Estimated by a model fitted to DFT

With estimated r²SCAN+rVV10, we obtain for K(110) on V-ended SrVO3(001) (cubic perovskite structure) (remark: this method has passed no lab check, and failed one on pairs that react) a work of separation of 1.16 J/m2.

With estimated r²SCAN+rVV10, we obtain for Pnma SrCO3(001) on a R-3c CaCO3(10-11) substrate a work of separation of 0.95 J/m2.

Calculations on Pm-3m PrMg(110) on an I4/mcm V5Si3(110) substrate with estimated r²SCAN+rVV10 yield a work of separation of 2.75 J/m2.

With estimated r²SCAN+rVV10, we obtain for I4/mmm TiGa3(101) on a Fm-3m Cu(111) substrate a work of separation of 2.91 J/m2.

Calculations on P63/mmc Hf(10-11) on a Fm-3m Ac(100) substrate with estimated r²SCAN+rVV10 yield a work of separation of 2.15 J/m2.

With estimated r²SCAN+rVV10, we obtain for P3121 IrGe4(0001) on an I4/mcm Hf2Ge(112) substrate a work of separation of 3.85 J/m2.

Calculations on R3m Sb2TeSe2(0001) on C2/m As2Te3(001) with estimated r²SCAN+rVV10 yield a work of separation of 0.28 J/m2.

Calculations on Pm-3m LiTl(111) on P42/nmc HfO2(001) with estimated r²SCAN+rVV10 (remark: this method failed a lab check: work of separation) yield a work of separation of 1.04 J/m2.

Calculations on Fd-3m ScNi2(111) on a Pm-3m LaPd3(110) substrate with estimated r²SCAN+rVV10 yield a work of separation of 3.72 J/m2.

Calculations on P42/mnm CoGa3(100) on a F-43m CdTe(110) substrate with estimated r²SCAN+rVV10 (remark: this method failed a lab check: work of separation) yield a work of separation of 0.93 J/m2.

Calculations on P-6m2 MoC(11-20) on a Fd-3m C(100) substrate with estimated r²SCAN+rVV10 (remark: this method failed a lab check: work of separation) yield a work of separation of 4.86 J/m2.

With estimated r²SCAN+rVV10, we obtain for R-3m PtCoO2(01-12) on a Fm-3m Pb(111) substrate a work of separation of 1.56 J/m2.